a-Co44B33Zr12Nb11 | ML-DFT (r2SCAN) (remark: a learned potential made the glass) | E_form -0.21 eV atom⁻¹
Fd-3m LaPt2(111) on Fm-3m CoSi2(111), fit 2 | ML-r2SCAN+rVV10 (remark: this method failed a lab check) | separation work 3.16 J/m²
CaMgSnS4 (space group Pmc21) | ML-G0W0 with spin-orbit coupling | predicted bandgap energy 2.32 eV
SrO (space group P4/nmm), O vacancy hopping, ion charge: -2, path: the easiest | ML-r2SCAN+rVV10 on a learned potential's paths | barrier height for migration 0.98 eV
Zr3PTe3 (space group P63/m) | ML-r2SCAN, quasi-harmonic to first order | mean linear thermal expansion coefficient at 300 K from r2SCAN 10.8 ppm/°C
TaGa2B2As3O14 (space group P-1) | ML-DFT (r2SCAN) (remark: without LO-TO splitting) | maximum zone-center phonon frequency (no LO-TO splitting) 1245 1/cm
Zn6Ni16P7 (space group Fm-3m), neutral Ni vacancy defect, nickel-rich environment | ML-DFT (r2SCAN) | E_form 0.48 eV
ZrNbSi(001) surface (space group P4/nmm) | ML-RPBE | RPBE adsorption energy of H -0.50 eV
Ca2Zr3NbInN8 (space group C2/c), N vacancy defect, in the growth limit that most favours this defect | ML-r2SCAN with HSE06 band edges (remark: further charges may be stable) | midgap formation energy 0.37 eV
non-crystalline Se49Sb24Ge18Si9 | ML-r2SCAN+D3 (remark: a learned potential made the glass) | predicted energy gap excluding band tails 1.45 eV
amorphous Sb34Te31Se35 | ML-r2SCAN with HSE06's shift (remark: a learned potential made the glass; this method failed a lab check) | predicted Tauc optical gap 0.89 eV
ZnBi2S4 (space group Fd-3m) | ML-DFT (r2SCAN) (remark: without LO-TO splitting) | maximum zone-center phonon frequency (no LO-TO splitting) 311 1/cm
In0.25Al0.125Ga0.625As/In0.5Al0.5As0.75P0.25 on GaSb(001) | ML-HSE06+SOC (remark: this method failed a lab check) | barrier height for electrons going from the first layer to the second layer 0.48 eV
monoclinic TaSb2 (10-1)/rhombohedral GeSb2Te4 (0001) interface | ML-r2SCAN+rVV10 (remark: this method failed a lab check) | separation work 0.30 J/m²
diamond (110) covered by Sc2Sb | ML-DFT (r2SCAN) | interface energy 3.01 J/m²
SrMg4O8(02-1) surface (space group P-1) | ML-DFT (r2SCAN) | γ_surf 0.70 J/m²
RhSbS3 (space group Pnma), interstitial H | ML-DD-RSH-CAM (remark: further charges may be stable) | charge-state transition level (+1/0) referenced to the VBM 1.06 eV
Ag2InGaTe4 (space group I-4), Si substituting for Ga, in the growth limit that most favours this defect | ML-r2SCAN+rVV10 with HSE06 band edges (remark: further charges may be stable) | midgap formation energy 0.56 eV
Ag8CdAl2 (space group C2/m) | ML-DFT (r2SCAN) | predicted bandgap energy 0.00 eV
Ag4InF7 (space group C2/m) | ML-DFT (r2SCAN) | ΔE_f -1.65 eV atom⁻¹
CaTi10VO22 (space group P1) | ML-r2SCAN+U, with HSE06's ε∞ | ε(0) 27.9
non-crystalline SnO2-Ga2O3-SiO2-Al2O3 (23.9 mol% Ga2O3, 16.8 mol% SiO2 and 5.2 mol% Al2O3, balance SnO2) | ML-r2SCAN+rVV10 (remark: a learned potential made the glass) | tensile modulus 119 GPa
Li4Al3NbO8(11-20) surface (space group R3m) | an ML model of the study of adsorption in HSE06 (starting from r2SCAN's structures) | HSE06 adsorption energy of O -1.06 eV
Ca3Ni8Pt (space group R-3m) | ML-DFT (r2SCAN) | bulk modulus B 122 GPa